Properties predicted by machine learning for known or invented materials:

GeNb3S6 [P63/mcm] by ML-r2SCAN meta-GGA → plasma frequency ω_p 2.2 eV
TiCoIn [P4/nmm] by ML-r2SCAN meta-GGA → plasma frequency ω_p 2.9 eV
Ag2IrGa [P21/m] by ML-r2SCAN meta-GGA → plasma frequency ω_p 5.4 eV
NbRuZr2 [P4/mmm] by ML-r2SCAN meta-GGA → plasma frequency ω_p 5.5 eV
Ni3TiY2 [R-3m] by ML-r2SCAN meta-GGA → plasma frequency ω_p 3.7 eV
Ga3GeRhY [I4mm] by ML-r2SCAN meta-GGA → Drude plasma frequency calculated with r2SCAN 4.1 eV
AlGaHf [Cmmm] by ML-r2SCAN meta-GGA → plasma frequency ω_p 4.5 eV
NbGa3B2 [Pm] by ML-r2SCAN meta-GGA → plasma frequency ω_p 4.3 eV